Predictions of a model fitted to DFT for possibly hypothetical materials

Calculations on LiSrInN2 (space group C2/m) with ML-r2SCAN yield a longitudinal sound velocity v$_{L}$ of 5.40 km/s.